According to ML-r²SCAN, the (011) Pr₂Cd₅Ni₃Ge₆Pd₉ surface [Pnma, orthorhombic] has a work function of 4.1 eV.
According to ML-r2SCAN+rVV10, a-B-Bi-Al-O (cation ratio B:Bi:Al = 53:33:14) (remark: a learned potential made the glass) has a Young's modulus of 51 GPa.
At the ML-r²SCAN level, amorphous SiO2/HfO2 with an oxide layer of 75% Y and 25% Sr (remark: a learned potential made the glass; this method failed a lab check; the HfO2 is largely crystalline) shows a threshold shift of -0.64 V.
According to ML-r2SCAN+rVV10, a spinel ZnRh₂O₄(111)/trigonal Hf₂N₂S(0001) junction (remark: this method failed a lab check) has a work of separation of 2.0 J/m².